Machine-learning estimates, not calculations

Compound; Theory; Remark; W_sep [J m-2]
V3Si(100)/RbH(100); ML-predicted r²SCAN+rVV10; this method failed a lab check: work of separation; 0.99